Surrogate-model predictions

Task: estimate the estimated DFT-HSE06 result for Nb on W's site next to Si on W's site in 2H-WSe2 in P63/mmc.
Answer: association energy (Nb_W′ + Si_W× ⇌ (Nb_W-Si_W)′, positive if bound) 0 eV

Task: estimate the ML-predicted DFT-HSE06 result for the Be_In-Si_In complex in bixbyite In2O3 in Ia-3.
Answer: association energy (neutral defects, positive if bound) 2.1 eV

Q: What does surrogate DFT-HSE06 give for the K_i-K_i complex in quartz (O2Si) in P3_221?
A: The association energy (K_i′ + K_i• ⇌ (K_i-K_i)×, positive if bound) is 2.11 eV.

Task: estimate the ML-DFT-HSE06 result for the Al_Mo-In_Mo complex in 2H-MoS2.
Answer: association energy (Al_Mo′ + In_Mo′′ ⇌ (Al_Mo-In_Mo)′′′, positive if bound) -0.48 eV